Estimated by a model fitted to DFT

crystal & functional & remark & ideal work of separation [J m-2] \\
\hline
PdCoO$_{2}$ (01-15) [R-3m]/TiC (100) [Fm-3m] interface & ML-predicted r2SCAN+rVV10 & - & 1.94 \\
LaAlO$_{3}$ (10-14) [R-3c]/KCl (110) [Fm-3m] interface & ML-predicted r2SCAN+rVV10 & - & 0.55 \\
LiO (0001) [P6$_{3}$/mmc]/LaAlO$_{3}$ (0001) [R-3c] interface & ML-predicted r2SCAN+rVV10 & - & 1.23 \\
Pm-3n V3Sb(110) on Fm-3m Rb2Se(110) & ML-predicted r2SCAN+rVV10 & this method failed a lab check: work of separation & 1.07 \\
Nb$_{5}$Se$_{4}$ (100) [I4/m]/Nd$_{2}$O$_{2}$Se (0001) [P-3m1] interface & ML-predicted r2SCAN+rVV10 & this method failed a lab check: work of separation & 0.45 \\
I4/mcm TiSb2(101) on C2/m In2Ge2O7(111) & ML-predicted r2SCAN+rVV10 & this method failed a lab check: work of separation & 1.5 \\
ZrTe (11-20) [P-6m2]/Cr$_{3}$Si (100) [Pm-3n] interface & ML-predicted r2SCAN+rVV10 & - & 2.62 \\
SrPd$_{5}$ (10-10) [P6/mmm]/ZrMo$_{2}$ (100) [Fd-3m] interface & ML-predicted r2SCAN+rVV10 & - & 4.82 \\
Ce (001) on a La$_{2}$SiO$_{5}$ (100) substrate & ML-predicted r2SCAN+rVV10 & this method failed a lab check: a work of adhesion's change between two substrates & 1.22 \\
Nb$_{5}$Ge$_{3}$ (110) [I4/mcm]/Fe (110) [Im-3m] interface & ML-predicted r2SCAN+rVV10 & - & 4.19 \\
ZrNi$_{3}$ (10-10) [P6$_{3}$/mmc]/TlBr (110) [Pm-3m] interface & ML-predicted r2SCAN+rVV10 & this method failed a lab check: work of separation & 1.25 \\
ScB$_{2}$ (0001) [P6/mmm]/Pt$_{3}$Si (11-1) [C2/m] interface & ML-predicted r2SCAN+rVV10 & - & 4.96 \\
Ni$_{2}$Ge (101) [Pnma]/Cd (0001) [P6$_{3}$/mmc] interface & ML-predicted r2SCAN+rVV10 & - & 1.8 \\
P4/nmm SrHCl(001) on Fd-3m ZnRh2O4(100) & ML-predicted r2SCAN+rVV10 & - & 1.22 \\
HoRh (110) [Pm-3m]/PrCd (111) [Pm-3m] interface & ML-predicted r2SCAN+rVV10 & - & 2.29 \\
Fm-3m Li2Te(111) on P4/nmm LaSF(001) & ML-predicted r2SCAN+rVV10 & - & 0.5 \\